Properties predicted by machine learning:

cobalt aluminide (110) on top of lithium oxide (110)
functional: ML-r2SCAN+rVV10 with HSE06 band edges
n-type Schottky barrier: 3.4 eV

fcc palladium, Zn in dilute solid solution
functional: ML-r2SCAN meta-GGA
dissolution energy from the elemental solute: -1.5 eV

ML hafnium disulfide on an indium(101) electrode
functional: ML-r2SCAN+rVV10 with HSE06 band edges
remark: this method failed a lab check
n-type Schottky barrier: 0.2 eV

gallium lanthanum antimonide GaLa2Sb3 (space group Cc, monoclinic), Sb antisite on the La site
functional: ML-r2SCAN+rVV10 with HSE06 band edges
remark: further charges may be stable
(+1/0) CTL above the VBM: 0.2 eV

scandium palladium iridium oxide ScPdIrO4 (space group Imma, orthorhombic)
functional: ML-r2SCAN meta-GGA
remark: without LO-TO splitting
highest-frequency Γ mode without LO–TO splitting: 648 1/cm

indium gallium selenide InGa7Se11 (space group P1, triclinic)
functional: ML-evGW0
estimated bandgap: 3.1 eV

W2MnFeB2 (space group Pmn21)
functional: ML-r2SCAN meta-GGA
formation energy: -0.3 eV per atom

BaBiO2Cl (space group Cmcm), (021) surface, from the bulk band edges
functional: ML-HSE06 hybrid DFT
ionisation energy: 5.6 eV

beryllium telluride (001)/HfRu interface
functional: ML-r2SCAN meta-GGA
interface energy: 1.2 J/m^2

barium magnesium hafnium oxide BaMg2Hf2O7 (space group I4/mmm, tetragonal)
functional: ML-HSE06 hybrid DFT
estimated bandgap: 5.3 eV

interface between crystalline Zr3MoC4 and amorphous hafnium oxide
functional: ML-r2SCAN meta-GGA
remark: a learned potential made the glass; this method failed a lab check
WF_eff: 4.2 eV

VO(AsO4) (space group R3c)
functional: ML-r2SCAN+U
modulus of rigidity: 35 GPa